Machine-learning estimates, not calculations

When Zr substituting for Ga immediately neighbouring an empty As lattice site in zinc-blende GaAs is calculated with estimated HSE06, the binding energy (positive if they attract) (between neutral defects) is 1.63 eV.
When the nearest-neighbour pair of P at a site normally held by O and the Si monovacancy in α-quartz SiO2 (P3221) is calculated with ML-predicted HSE06 (remark: shallow levels aren't counted), the transition level below conduction band (+1/0) is 4.21 eV.